Machine-learning estimates, not calculations

Formula, Functional, Remark, Result
PtSn2(110) on YCo5(11-21), ML-estimated r²SCAN+rVV10, -, work of separation (WoS) 2.72 J m-2
NbP(101) on Ca(111), ML-estimated r²SCAN+rVV10, -, work of separation (WoS) 2.95 J m-2
YbHg(110) on ScAl3(110), ML-estimated r²SCAN+rVV10, -, work of separation (WoS) 2.04 J m-2
MgTe2(110) on cubic ZrO2(110), ML-estimated r²SCAN+rVV10, -, work of separation (WoS) 0.99 J m-2
YB6(110) on Sr2Nb2O7(010), ML-estimated r²SCAN+rVV10, this method failed a lab check: work of separation, work of separation (WoS) 1.96 J m-2
V2AlC(0001) on TiGe2(010), ML-estimated r²SCAN+rVV10, -, work of separation (WoS) 4.18 J m-2
Ti3AlN(100) on CaAgAs(10-10), ML-estimated r²SCAN+rVV10, this method failed a lab check: work of separation, work of separation (WoS) 2.35 J m-2
SrNbO3(010) on Sb2S3(100), ML-estimated r²SCAN+rVV10, this method failed a lab check: work of separation, work of separation (WoS) 1.1 J m-2
Ge4As2Te7(0001) on V2O5(001), ML-estimated r²SCAN+rVV10, -, work of separation (WoS) 0.39 J m-2
Au(111)/MnP-type PdSi(011) interface, ML-estimated r²SCAN+rVV10, "this method has passed no lab check, and failed one on pairs that react", interfacial cleavage energy 2.41 J m-2
P213 PdGa(111) on Pm-3n V3Sn(111), ML-estimated r²SCAN+rVV10, -, work of separation (WoS) 4.3 J m-2
P-3m1 Ag2F(10-10) on I4/m Nb4N5(100), ML-estimated r²SCAN+rVV10, -, work of separation (WoS) 2.45 J m-2
Im-3m W(110) on I41/amd ScPO4(110), ML-estimated r²SCAN+rVV10, this method failed a lab check: work of separation, work of separation (WoS) 1.3 J m-2
In(101)/Si-terminated A15-type V3Si(111) interface, ML-estimated r²SCAN+rVV10, "this method has passed no lab check, and failed one on pairs that react", interfacial cleavage energy 2.2 J m-2
Pd(110) on TaIr3(100), ML-estimated r²SCAN+rVV10, -, work of separation (WoS) 5.05 J m-2
Ti3AlN(110) on cubic GeTe(100), ML-estimated r²SCAN+rVV10, this method failed a lab check: work of separation, work of separation (WoS) 3.66 J m-2
Cs2ZrCl6(111) on CaAgAs(10-10), ML-estimated r²SCAN+rVV10, -, work of separation (WoS) 0.44 J m-2
CuAl2(211) on KTbS2(10-14), ML-estimated r²SCAN+rVV10, this method failed a lab check: work of separation, work of separation (WoS) 0.94 J m-2
W2B(001) on CoAsS(010), ML-estimated r²SCAN+rVV10, this method failed a lab check: work of separation, work of separation (WoS) 3.7 J m-2
Pt2Ge(10-10) on GdTaO4(001), ML-estimated r²SCAN+rVV10, this method failed a lab check: work of separation, work of separation (WoS) 0.92 J m-2
P63/mmc Ta4AlC3(0001) on R-3m KErTe2(10-14), ML-estimated r²SCAN+rVV10, this method failed a lab check: work of separation, work of separation (WoS) 1.53 J m-2
PdTe(10-10) on Bi2O2Te(103), ML-estimated r²SCAN+rVV10, this method failed a lab check: work of separation, work of separation (WoS) 0.41 J m-2
Sn(100) on MoC(11-20), ML-estimated r²SCAN+rVV10, -, work of separation (WoS) 2.49 J m-2
Ru2Si(100) on ScSi(010), ML-estimated r²SCAN+rVV10, -, work of separation (WoS) 4.53 J m-2